Compound  Space group  Functional  Result
Pt6GaV2  Fmmm  ML-r²SCAN  elastic anisotropy (universal index) 0.47
Sr3As2S8  R-3m  ML-r2SCAN+rVV10  splitting of the top two valence bands 0.186 eV